Machine-learning estimates, not calculations

Compound & Space group & Case & Method & Result \\
\hline
GaN & - & O substituting for N complexed with a Ga self-interstitial & estimated HSE06 & binding energy for neutral defects (> 0 is attractive) 0.82 eV \\
HfZrO4 & Pc & Li on Zr's site next to Si on Hf's site, an ordered alloy & ML-predicted HSE06 & binding energy for (Li$_{Zr}$-Si$_{Hf}$)$^{5-}$ formed from Li$_{Zr}^{3-}$ + Si$_{Hf}^{2-}$ (> 0 is attractive) -0.43 eV \\
4H-SiC & - & Cl substituting for C complexed with interstitial Cl & surrogate HSE06 & binding energy for (Cl$_{C}$-Cl$_{i}$)$^{0}$ formed from Cl$_{C}^{1+}$ + Cl$_{i}^{1-}$ (> 0 is attractive) 1.74 eV \\
zinc-blende SiGe & F-43m & Be on Ge's site next to Zn on Si's site, an ordered alloy & estimated HSE06 & binding energy for E$_F$ at the VBM (> 0 is attractive) 0.54 eV \\